Surrogate-model predictions

Within ML-predicted HSE06, the nearest-neighbour pair of the Y_B substitutional defect and a vacancy on the N sublattice in cubic BN is found to have a binding energy of the pair in charge state +2 of 3.25 eV.
A nearest-neighbor pair of Lu replacing an Al atom and I substituting for As in zinc-blende AlAs (F-43m) was studied in surrogate HSE06, where its energy released by the reaction I_As(+2) + Lu_Al(0) → I_As–Lu_Al(+2) equals 0.19 eV.
Within ML-estimated r2SCAN, the W interstitial [+4] in SnO2 (P42/mnm) (rutile) is found to have a migration barrier of 1.49 eV.
Mg on the Ga site next to a missing Ga atom in wurtzite GaN was studied in ML-predicted HSE06, where its pair binding energy for a Fermi level at the conduction band's bottom equals -1.33 eV.